To the reader: each result here is what a machine-learned model estimates the named functional would give, not a calculation or measurement. Some random noise has been added.

Entry for a pair of adjacent defects in Si (Fd-3m) comprising one H atom in an interstitial position and an interstitial Cr atom: ML-estimated HSE06 neutral-pair binding energy = 1.0 eV.
The short answer is that the ML-estimated HSE06 pair binding energy for Ag at an interstitial site immediately neighbouring interstitial Ta in silicon (remark: all defects neutral) is 0.5 eV.
The value we adopt for the ML-estimated HSE06 defect-pair binding energy of the Cr_Si substitutional defect with interstitial Li as its nearest neighbour in silicon (remark: all defects neutral) is 1.7 eV.
The entry for the first-neighbour pair formed by a single F interstitial and one C atom in place of a host Si atom in SiGe (F-43m) records the ML-estimated HSE06 binding energy (neutral pair relative to its separate neutral parts, positive if bound) as about 0.4 eV.
What does ML-estimated HSE06 give for the pair binding strength (energy by which the neutral pair lies below its separate neutral constituents) of the nearest-neighbour pair of Zn occupying one Ge site and Pd at an interstitial site in SiGe, ordered as zinc blende (the real alloy is random)? about 1.3 eV.
What does ML-estimated HSE06 give for the pair dissociation energy (energy needed to split the neutral pair into isolated neutral defects) of the nearest-neighbour pair of Au occupying one Si site and Li at a site normally held by Si in Si (Fd-3m)? 1.6 eV.
The table lists the ML-estimated HSE06 total binding energy for a vacancy whose nearest neighbours include one N and two S in Si (remark: all defects neutral) as about 7.9 eV.
According to ML-estimated HSE06, the pair binding energy (energy of the isolated neutral defects minus that of the neutral pair) for Mn at a site normally held by Ge with Au substituting for Si as its nearest neighbour in SiGe (F-43m) equals 0.6 eV.
Checked the ML-estimated HSE06 pair stabilization energy (energy saved by combining two neutral defects into a neutral complex) for Si with substitutional As on the Si site sitting right next to the Ru interstitial and got 0.1 eV.
Note on Mn at an interstitial site in the first coordination shell of Fe on the Si sublattice in SiGe, ordered as zinc blende (the real alloy is random): neutral binding energy (referenced to the two isolated neutral defects, positive if pairing is favoured) with ML-estimated HSE06 is about 1.73 eV.
